Estimated by a model fitted to DFT

Compound, Symmetry, System, Functional, Remark, Result
h-BN, P63/mmc, V(B)-Na(B), estimated HSE06, -, binding energy of the complex (positive means attraction) for neutral defects 4.54 eV
rutile TiO2, P42/mnm, Y(Ti)-As(O), estimated HSE06, -, binding energy of the complex (positive means attraction) for (As(O)–Y(Ti))^+2 from As(O)^+3 + Y(Ti)^-1 0.37 eV
monoclinic HfO2, -, Sc(Hf)-N(O), ML-predicted HSE06, -, binding energy of the complex (positive means attraction) for (N(O)–Sc(Hf))^-2 from N(O)^-1 + Sc(Hf)^-1 -0.4 eV
β-Ga2O3, C2/m, C(O)-As(Ga), ML-HSE06, -, binding energy of the complex (positive means attraction) for (As(Ga)–C(O))^+2 from As(Ga)^+2 + C(O)^0 1.1 eV
ZnGaInO4, P2/m, "Na(i)-V(O), modeled as an ordered alloy", estimated HSE06, -, binding energy of the complex (positive means attraction) for (V(O)–Na(i))^+1 from V(O)^0 + Na(i)^+1 0.3 eV
bixbyite In2O3, Ia-3, H(i)-Nb(In), estimated HSE06, -, binding energy of the complex (positive means attraction) for neutral defects -0.47 eV
GaP, F-43m, "Zr migration by the vacancy mechanism, zinc-blende, on Ga's site, paired with a vacancy of Ga, charge -2", ML-estimated r²SCAN, -, migration barrier 2.15 eV
ordered Hf0.5Zr0.5O2, Pc, "Ta(Zr)-B(Zr), modeled as an ordered alloy", ML-estimated HSE06, -, binding energy of the complex (positive means attraction) for neutral defects 4.02 eV
wurtzite BeO, P63mc, Cl(i)-V(Be), ML-predicted HSE06, -, binding energy of the complex (positive means attraction) for (V(Be)–Cl(i))^+2 from V(Be)^+1 + Cl(i)^+1 2.56 eV
ZrO2, P42/nmc, "diffusion of interstitial germanium, tetragonal, net charge 0", ML-predicted r²SCAN, -, migration barrier 1.21 eV
periclase (MgO), -, Li(i)-Ni(Mg), ML-predicted HSE06, -, "binding energy of the complex (positive means attraction) for n-type limit, E_F = E_c 1.45 eV"
diamond-cubic Ge, Fd-3m, K(i)-Fe(i), surrogate HSE06, -, binding energy of the complex (positive means attraction) for (Fe(i)–K(i))^+2 from Fe(i)^+1 + K(i)^+1 -0.08 eV
wurtzite GaN, P63mc, V(N)-Ta(Ga), estimated HSE06, shallow levels aren't counted, ε(+2/+3) − E_v 1.43 eV
4H-SiC, -, Mn(i)-C(Si), surrogate HSE06, -, "binding energy of the complex (positive means attraction) for p-type limit, E_F = E_v 2.1 eV"
wurtzite ZnO, P63mc, Cu(Zn)-Be(Zn), ML-HSE06, -, binding energy of the complex (positive means attraction) for (Be(Zn)–Cu(Zn))^0 from Be(Zn)^0 + Cu(Zn)^0 0.12 eV
α-quartz SiO2, -, Fe(i)-Y(Si), estimated HSE06, -, binding energy of the complex (positive means attraction) for neutral defects 4.09 eV
La2O3, P-3m1, "Au migration by the interstitial mechanism, hexagonal, charge +3", ML-predicted r²SCAN, -, migration barrier 1.61 eV
α-Al2O3, R-3c, Hf on Al's site next to interstitial Mn, estimated HSE06, -, binding energy of the complex (positive means attraction) for (Hf(Al)–Mn(i))^+1 from Hf(Al)^+1 + Mn(i)^0 0.81 eV
zinc-blende ZnSe, F-43m, Cl on Se's site next to Na on Zn's site, ML-predicted HSE06, -, binding energy of the complex (positive means attraction) for neutral defects 3.29 eV
beta-Si3N4, P63/m, Si(N)-As(Si), ML-HSE06, -, binding energy of the complex (positive means attraction) for (As(Si)–Si(N))^+2 from As(Si)^+1 + Si(N)^+1 0.53 eV
diamond cubic Si, Fd-3m, interstitial Cu next to interstitial O, ML-predicted HSE06, -, "binding energy of the complex (positive means attraction) for p-type limit, E_F = E_v 0.28 eV"
zinc-blende Si0.5Ge0.5, -, "vanadium in an interstitial position paired with a germanium vacancy, modeled as an ordered alloy", ML-predicted HSE06, -, binding energy of the complex (positive means attraction) for (V(Ge)–vanadium(i))^0 from V(Ge)^-1 + vanadium(i)^+1 2.6 eV
wurtzite AlN, P63mc, Mo on Al's site next to Si on Al's site, ML-estimated HSE06, shallow levels aren't counted, ε(0/+1) − E_v 4.09 eV
InP, F-43m, "vacancy-mediated cadmium diffusion on the indium sublattice, zinc-blende, net charge -4", ML-estimated r²SCAN, -, migration barrier 1.76 eV